Approximate values from a learned model for real and hypothetical materials (not simulated directly)

amorphous Si41Hf37La22 oxynitride with 18% N by ML-r2SCAN (remark: a learned potential made the glass) -> zero-frequency dielectric constant 14.7
Sc-doped Ru at 400 K by ML-r2SCAN -> intergranular segregation free energy -0.62 eV